# Predictions of a model fitted to DFT for real and hypothetical materials

We ran ML-DFT-PBEsol on titanium monocarbide (Fm-3m) and found that its predicted energy band gap is 0.00 eV. We ran ML-DFT (r2SCAN) on Bi2Hf (Pnma) and found that its predicted energy band gap is 0.00 eV. We ran ML-DFT (r2SCAN) on Ga2La4Mg (R-3m) and found that its predicted energy band gap is 0.00 eV. We ran ML-DFT (r2SCAN) on Mn4Ta5Ti (P4/mmm) and found that its predicted energy band gap is 0.00 eV.